Approximate values from a learned model for materials that may not exist (not first-principles results).

ML-r2SCAN+rVV10 with HSE06 band edges run on Cu3Au(111) on LaScO3(001) (orthorhombic perovskite structure) finished: n-type Schottky barrier = 2.68 eV